# ML estimates for materials that may not exist (not calculations)

Within ML-DFT-r2SCAN, InGa3Hg18Ge3S29 (Pc) is found to have an ion-clamped dielectric constant of 7.70.

Within ML-DFT-r2SCAN, HfTe7Se8O32 (P1, No. 1) is found to have an ion-clamped dielectric constant of 4.20.

Within ML-r2SCAN+U and HSE06, Cs2Ni(NO3)4 (P-1, No. 2) is found to have an ion-clamped dielectric constant of 2.34.

K3MgCoO6 (potassium magnesium cobalt oxide) (C2/c, No. 15) was studied in ML-r2SCAN+U and HSE06, where its ion-clamped dielectric constant equals 3.74.

BaMgSn2Se6 (barium magnesium tin selenide) (P-62m, No. 189) was studied in ML-r2SCAN+U and HSE06, where its ion-clamped dielectric constant equals 6.47.

Within ML-r2SCAN0, Cs9Ba3Al3Ge7O26 (Cm, No. 8) is found to have an ion-clamped dielectric constant of 2.65.

Cs2Tl8YAl9Te10O40 (P-4, No. 81) was studied in ML-DFT-HSE06, where its ion-clamped dielectric constant equals 3.48.

Within ML-DFT-HSE06, AgZnGaSe3 (silver zinc gallium selenide) (C2221, No. 20) is found to have an ion-clamped dielectric constant of 6.64.

BaLaNiSe3 (barium lanthanum nickel selenide) (Cm, No. 8) was studied in ML-DFT-HSE06, where its ion-clamped dielectric constant equals 6.85.

K2NpF8 (potassium neptunium fluoride) (I4/mmm, No. 139) was studied in ML-DFT-HSE06, where its ion-clamped dielectric constant equals 2.19.

Within ML-DFT-r2SCAN, KDyP4O12 (C2/c, No. 15) is found to have an ion-clamped dielectric constant of 2.56.

Ca2MnZrO6 (calcium manganese zirconium oxide) (P21/c, No. 14) was studied in ML-DFT-HSE06, where its ion-clamped dielectric constant equals 4.92.

Within ML-DFT-HSE06, Cs2LaP2IO11 (Pna21, No. 33) is found to have an ion-clamped dielectric constant of 2.80.

Within ML-DFT-HSE06, Ag4CdGe2S7 (Cc, No. 9) is found to have an ion-clamped dielectric constant of 5.94.

ZnIn2O4 (zinc indium oxide) (Fd-3m, No. 227) was studied in ML-DFT-r2SCAN, where its r2SCAN-calculated ε_inf equals 4.15.

Bi2Pd2S3O16 (Cc, No. 9) was studied in ML-DFT-r2SCAN, where its r2SCAN-calculated ε_inf equals 4.92.

CsCdPO4 (P21, No. 4) was studied in ML-DFT-HSE06, where its ion-clamped dielectric constant equals 2.58.

Within ML-r2SCAN and HSE06, Tl2UF8 (I4/mmm) is found to have an ion-clamped dielectric constant of 2.73.

K2BePo2 (Ibam, No. 72) was studied in ML-DFT-HSE06, where its ion-clamped dielectric constant equals 5.11.

Within ML-DFT-r2SCAN, Mg4PI5 (P21/m, No. 11) is found to have a r2SCAN-calculated ε_inf of 4.68.

α-NaCuPO4 was studied in ML-DFT-HSE06, where its ion-clamped dielectric constant equals 2.81.

Within ML-DFT-r2SCAN, PbSn3Se4 (lead tin selenide) (Pm, No. 6) is found to have a r2SCAN-calculated ε_inf of 14.9.

Si7GeP7N23 (Pm, No. 6) was studied in ML-DFT-r2SCAN, where its ion-clamped dielectric constant equals 4.03.

Within ML-DFT-HSE06, SrRuN2 (R-3m) is found to have an ion-clamped dielectric constant of 11.6.

Within ML-DFT-r2SCAN, Mg3SiGe2P6 (Pna21, No. 33) is found to have a r2SCAN-calculated ε_inf of 8.00.

Within ML-DFT-r2SCAN, Sr4NiAu2O8 (strontium nickel gold oxide) (I4/mmm, No. 139) is found to have an ion-clamped dielectric constant of 4.99.

Within ML-HSE06, on the structure from r2SCAN+U, Ni2ScNbO6 (nickel scandium niobium oxide) (P4/nmm, No. 129) is found to have an ion-clamped dielectric constant of 4.86.

Within ML-r2SCAN+U and HSE06, MnSiNi17P2O24 (P-1, No. 2) is found to have an ion-clamped dielectric constant of 4.36.

Ca2OBr2 (Ibam, No. 72) was studied in ML-r2SCANh, where its ion-clamped dielectric constant equals 3.24.

C9H16B9NO (P-1, No. 2) was studied in ML-DFT-r2SCAN, where its r2SCAN-calculated ε_inf equals 2.84.

Within ML-HSE06+D3, Ac3Sc5O12 (actinium scandium oxide) (Ia-3d, No. 230) is found to have an ion-clamped dielectric constant of 3.73.

SrMgGe (strontium magnesium germanide) (Pnma, No. 62) was studied in ML-DFT-r2SCAN, where its ion-clamped dielectric constant equals 17.0.